These calculated values have been blurred a little, so none is exact

m-HfO₂, (Al_Hf–Ba_Hf) defect complex by approximate HSE06 (remark: the host may rearrange around Al_Hf–Ba_Hf(-1)) → transition level above valence band (-1/-3) 2.4 eV
4H-SiC [P6₃mc], (P_Si–Hᵢ) defect complex by approximate HSE06 → binding energy (positive if they attract) (P_Si(+1) + H_i(-1) → P_Si–H_i(0)) 0.46 eV
GaN, (C_Ga–V_N) defect complex by approximate HSE06 (remark: C_Ga–v_N can rearrange into a lower defect) → binding energy (positive if they attract) (Fermi level at the valence band's top) 1.03 eV
α-quartz SiO2 [P3221], As on Si's site next to interstitial H by approximate HSE06 (remark: As_Si–H_i(+2) is lower with its parts further apart) → binding energy (positive if they attract) (Fermi level at the valence band's top) -1.66 eV